ML estimates for real and hypothetical materials

[ML-r2SCAN meta-GGA] trigonal IrGaTb₃Sr₃C₈ (space group P3̄m1, no. 164): energy of formation = -0.36 eV/atom
[ML-r2SCAN meta-GGA] a-TiSiOxNy (Ti:Si = 55:45, O:N = 71:29) (remark: a learned potential made the glass): static dielectric constant = 15.1
[ML-r2SCAN, quasi-harmonic to first order] monoclinic RuGeO₄ (space group P2/c, no. 13): mean linear thermal expansion at 300 K by r2SCAN = 5.0 10⁻⁶/K
[ML-r2SCAN+rVV10] rhombohedral CdCl₂ (cadmium(II) chloride) (space group R3̄m, no. 166): mean electron mass = 0.39 m_e
[ML-r2SCAN+rVV10] C2/m CuAl(001) on I-42m Cu2CdGeSe4(001) (remark: this method failed a lab check): work of separation = 1.35 J/m²
[ML-r2SCAN+rVV10] potassium(110)/Si-ended cobalt monosilicide (111) (FeSi type) stack (remark: this method failed a lab check): work of separation = 1.38 J/m²
[ML-r2SCAN+rVV10 with HSE06 band edges] Ag2ZnGeTe2S2 (space group C2), Fr on Zn's site (remark: further charges may be stable): transition level above valence band (0/-1) = 0.28 eV
[ML-r2SCAN+rVV10] tetragonal ZnY₂Sb₄ (111) surface (space group P4̄m2, no. 115): work function = 4.34 eV
[ML-r2SCAN, averaged at 300 K, over all directions] orthorhombic Th₂K₂Se₅ (space group Cmc2₁, no. 36): mean hole mass = 1.58 mₑ
[ML-HSE06 hybrid DFT] monoclinic Zn₃Y₂ONSe₃Br (space group P2₁/m, no. 11): predicted band gap = 2.89 eV
[ML-HSE06 hybrid DFT] amorphous Si28Se37Te35 (remark: a learned potential made the glass): predicted gap without tail states = 2.18 eV
[ML-r2SCAN meta-GGA] orthorhombic AgPd₃H₄ (space group Cmcm, no. 63): energy of formation = -0.01 eV/atom
[ML-HSE06 hybrid DFT] rhombohedral Mo₃PbK₂O₁₂ (space group R3̄m, no. 166): predicted band gap = 3.43 eV
[ML-HSE06+SOC] In₀.₂₅Ga₀.₇₅As₀.₄₃₇₅P₀.₅₆₂₅/GaSb₀.₄₃₇₅As₀.₅₆₂₅ interface, coherently strained to (001)-oriented InAs₀.₀₆₂₅P₀.₉₃₇₅ (remark: this method failed a lab check): hole barrier from the first layer into the second = -0.37 eV
[ML-r2SCAN+rVV10] orthorhombic AgYBaSe₃ (130) surface (space group Cmcm, no. 63): ionization energy = 4.44 eV
[ML-r2SCAN+rVV10] rhombohedral Sb (antimony) (space group R3̄m, no. 166), dilute limit of Zn doping: heat of solution from its element = 0.57 eV
[ML-r2SCAN meta-GGA] tetragonal BiNd₂O₂ (space group I4/mmm, no. 139), V_Bi⁰ center, at the Bi-rich extreme: defect formation energy = 1.09 eV
[ML-HSE06 hybrid DFT] amorphous Se38Sb62 (remark: a learned potential made the glass): predicted gap without tail states = 1.34 eV
[ML-r2SCAN meta-GGA] tetragonal ScSi₂O₆ (space group I4cm, no. 108): static permittivity = 6.24
[ML-r2SCAN meta-GGA] RbAl(CO3)2 (space group R-3), (0001) surface: ionization energy = 4.10 eV
[ML-r2SCAN+rVV10] amorphous La56Ti25In14Nb5 oxide (remark: a learned potential made the glass): formation energy = -3.41 eV/atom
[ML-HSE06 with spin-orbit coupling where it matters, over all directions] InCuGe2SeS4 (space group P222): mean electron mass = 0.29 m_e
[ML-r2SCAN+rVV10] monoclinic NpK₂NaCl₄ (space group P2/m, no. 10): mean electron mass = 2.15 m_e
[ML-r2SCAN meta-GGA] WRhPt6 (space group I4/mmm), (101) surface: work function = 5.14 eV